Estimates, from a fitted model

Columns: ML-estimated bandgap [eV]; ML-estimated Young's modulus [gigapascals]
Pnma Sr0.96Ba0.04V2O6 = 2.6 100
I-42m GaAgSe₄Hg₂ = 0.59 45
Cs2AgBi(ICl2)2 = 2.4 24
K₂PdMn₂ = 1.4 27
Fdd2 Sr₄P₂Se₆O₂₁ = 4.8 59
As₂Se₂.₃S₀.₇ = 1.9 31
Ba₃TaInSnO₉ = 4.0 200
C2/c Pb₀.₉₅Fe₀.₀₅CeI₄ = 2.4 23
CsCoNa₄Se₄ = 1.7 26
Sr2MoO5 = 3.5 100
Hf₀.₀₃Zr₂.₉₇Ni₃Sb₄ = 0.19 170
Rb₀.₄Cs₀.₆HfAgTe₃ = 0.73 35
B₀.₉₉Si₀.₀₁P = 2.2 360
Mg₀.₉Ca₀.₁S = 4.9 120
Eu₃CrO₇ = 1.9 140
Ba₂P₆Pb₄Se₃O₂₇ = 4.4 67